Neural-network predictions for materials that may not exist:

Calculations on the interface between HfSi and AlGaAs<sub>2</sub>(110) with ML-r²SCAN yield an interface energy of 1.02 J/m².

With ML-r²SCAN, we obtain for PdBi2 on 6H-SiC(0001) an interface energy of 1.42 J/m².

Calculations on AuGa2 on InGaAs2(110) with ML-r²SCAN yield an interface energy of 0.62 J/m².

With ML-r²SCAN, we obtain for the interface between PtSi and AlN(0001) an interface energy of 1.57 J/m².

With ML-r²SCAN, we obtain for the interface between Zr<sub>3</sub>Cu<sub>4</sub>Si<sub>2</sub> and BeTe(001) an interface energy of 0.61 J/m².

Calculations on the interface between V<sub>2</sub>Ga<sub>5</sub> and Ga<sub>2</sub>AsSb(001) with ML-r²SCAN yield an interface energy of 1.04 J/m².

With ML-r²SCAN, we obtain for the interface between TiNi and diamond(001) an interface energy of 2.85 J/m².

Calculations on the interface between ScRu and GaAs(001) with ML-r²SCAN yield an interface energy of -0.37 J/m².

Calculations on the interface between Ni<sub>2</sub>Ge and AlGaN<sub>2</sub>(0001) with ML-r²SCAN yield an interface energy of 1.73 J/m².

Calculations on the interface between La<sub>2</sub>Ni<sub>3</sub> and GaP(110) with ML-r²SCAN yield an interface energy of -1.73 J/m².

With ML-r²SCAN, we obtain for the interface between ZrPt<sub>3</sub> and BeTe(110) an interface energy of 1.09 J/m².

With ML-r²SCAN, we obtain for the interface between Nb<sub>6</sub>C<sub>5</sub> and 3C-SiC(001) an interface energy of 2.35 J/m².

With ML-r²SCAN, we obtain for Zr2Rh on ZnO(0001) an interface energy of -5.60 J/m².

With ML-r²SCAN, we obtain for Ir on AlGaSb2(110) an interface energy of 0.27 J/m².

Calculations on Rh on AlGaAs2(110) with ML-r²SCAN yield an interface energy of -0.30 J/m².

With ML-r²SCAN, we obtain for CoGa3 on Si(110) an interface energy of 0.83 J/m².

Calculations on ZrZn on O-terminated diamond(110) with ML-r²SCAN yield an interface energy of -3.89 J/m².

With ML-r²SCAN, we obtain for Pd2Ge on In2AsP(001) an interface energy of 0.75 J/m².

Calculations on the interface between CuAl and Si(001), with F segregation with ML-r²SCAN yield an interface energy of 0.22 J/m².

Calculations on the interface between ScRh and ZnS(001) with ML-r²SCAN yield an interface energy of 0.00 J/m².

With ML-r²SCAN, we obtain for MnSi on CdSe(10-10) an interface energy of 2.11 J/m².

Calculations on the interface between TiCu<sub>2</sub>Al and 4H-SiC(0001) with ML-r²SCAN yield an interface energy of 1.96 J/m².

With ML-r²SCAN, we obtain for the interface between GdSi<sub>2</sub> and InGaP<sub>2</sub>(110) an interface energy of -0.38 J/m².

Calculations on PdCoO2 on Si(110), with segregated In with ML-r²SCAN yield an interface energy of -4.09 J/m².